Estimates for ideal, clean interfaces

## Pnma SrCaSi (100) with a P6/mmm TaB₂ (101̄1) overlayer
estimated r²SCAN+rVV10 results
remark: this method failed a lab check: work of separation
work of separation per unit area: 1.29 J/m^2

## Fm-3m Pb(100) on P42/mnm TaO2(110)
estimated r²SCAN+rVV10 results
work of separation per unit area: 0.76 J/m^2

## I4₁/amd WB (001) with a Fm3̄m Au (100) overlayer
estimated r²SCAN+rVV10 results
work of separation per unit area: 2.74 J/m^2

## P3̄1m Li₂ZrF₆ (101̄1) with an Immm LiC (101) overlayer
estimated r²SCAN+rVV10 results
work of separation per unit area: 0.29 J/m^2

## P2₁/m TaS₃ (102̄) with an Im3̄m Cr (100) overlayer
estimated r²SCAN+rVV10 results
work of separation per unit area: 2.32 J/m^2

## Pm-3m ScPt(110) on I41/a SrWO4(001)
estimated r²SCAN+rVV10 results
remark: this method failed a lab check: work of separation
work of separation per unit area: 1.22 J/m^2

## Pbam Ru5Si3(110) on Pnma NiSi(001)
estimated r²SCAN+rVV10 results
work of separation per unit area: 4.2 J/m^2

## P6/mmm ScB₂ (101̄1) with a Pm3̄n V₃Sb (100) overlayer
estimated r²SCAN+rVV10 results
work of separation per unit area: 3.36 J/m^2

## C2/m Ga4GeO8(001) on Pm-3m BaZrO3(110)
estimated r²SCAN+rVV10 results
work of separation per unit area: 1.46 J/m^2

## I4̄3d Y₂C₃ (100) with a Pm3̄m PdCu₃ (100) overlayer
estimated r²SCAN+rVV10 results
work of separation per unit area: 2.61 J/m^2

## Pm-3m MgAu(110) on P-3m1 Mg3Sb2(10-11)
estimated r²SCAN+rVV10 results
remark: this method failed a lab check: work of separation
work of separation per unit area: 0.93 J/m^2

## Pm-3m LaMg(110) on Ccce AuSn4(010)
estimated r²SCAN+rVV10 results
work of separation per unit area: 1.93 J/m^2

## Rh (001)/PdSi (111) interface
estimated r²SCAN+rVV10 results
remark: this method has passed no lab check, and failed one on pairs that react
interface separation energy: 4.41 J/m^2

## CuAu(101) on TiAl-ended Ti3AlC(001) (antiperovskite structure)
estimated r²SCAN+rVV10 results
remark: this method has passed no lab check, and failed one on pairs that react
interface separation energy: 2.97 J/m^2

## I4/mmm Pt₂Si (112) with a C2/m NbAs₂ (201̄) overlayer
estimated r²SCAN+rVV10 results
work of separation per unit area: 2.1 J/m^2

## I4/mmm TiAl₃ (112) with a P4₂/mnm TaO₂ (110) overlayer
estimated r²SCAN+rVV10 results
work of separation per unit area: 1.91 J/m^2